Estimates for ideal, clean interfaces

When the tetragonal Zr$_3$Si(100)/cubic ScB$_{12}$(100) interface is calculated with ML-r2SCAN+rVV10, the work of separation per unit area is 4.78 J m-2.